Output of a DFT surrogate for materials that may not exist (not simulated directly):

Within ML-DFT (r2SCAN), YB₂ in contact with AlN(0001) is found to have an interface energy of 1.79 J/m².

CaTbAgS3 (Cmcm) was studied in ML-DFT (r2SCAN), where its shear modulus equals 22.6 GPa.

Within ML-DFT (r2SCAN), ScMn (Imma, No. 74) is found to have a shear modulus of 44.4 GPa.

Within ML-r²SCAN with HSE06's shift, a-Ta₀.₃₂La₀.₃₂Ti₀.₃₂Si₀.₀₄O₂ (remark: a learned potential made the glass; this method failed a lab check) is found to have a predicted Tauc gap of 4.50 eV.